Estimated by a model fitted to DFT

At the estimated r²SCAN+rVV10 level, P4/nmm InBi(001) on P-4m2 HgCdTe2(100) [zincblende (110)] (remark: this method failed a lab check: work of separation) shows a work of interfacial separation of 0.28 J m-2.